Values estimated by a neural network for known or invented materials

ML-r²SCAN gives HfTiO4 (space group C2/c) a G of 82 GPa.

ML-HSE predicts that ordered LuBr2.5Cl0.5 (space group Pnc2, orthorhombic) has a predicted band-gap energy of 5.24 eV.

ML-r²SCAN gives Cu4Y5Ba(105) surface (space group P4/mmm, tetragonal) a vacuum work function of 3.02 eV.

ML-r²SCAN predicts that a neutral tantalum monovacancy in In4Ta (space group Cm, monoclinic) (Ta-rich) has a formation energy E_f of 0.89 eV.

ML-r²SCAN gives YGe in contact with GaP(001) an interface energy of -0.39 J m-2.

ML-r2SCAN with HSE06's shift predicts that amorphous Si56Bi33Zr11 oxide (remark: a learned potential made the glass; this method failed a lab check) has a predicted Tauc band gap of 4.43 eV.

ML-r2SCAN+U predicts that ZnCa5O6(131) surface (space group C2/m, monoclinic) has a surface energy per unit area of 0.73 J m-2.

ML-r²SCAN gives a neutral Pt vacancy in Zr3Sc3InPt5 (space group P3) (Pt-rich) a formation energy E_f of 2.91 eV.

ML-r²SCAN predicts that Ta3HfIn3Ba5O18 (space group P2_1/m, monoclinic) has a G of 85 GPa.

ML-r2SCAN on a learned potential's paths gives S_{i} diffusion in Sc2Ca6S (space group Fm-3m, cubic) (path: the easiest) a migration energy of 1.19 eV.

ML-HSE gives Ag2Zn2Ti2CsSbO11 (space group R3, rhombohedral) a high-frequency dielectric constant of 5.00.

ML-r²SCAN gives Sn6FeZr11(11-20) surface (space group R3m, rhombohedral) a vacuum work function of 4.09 eV.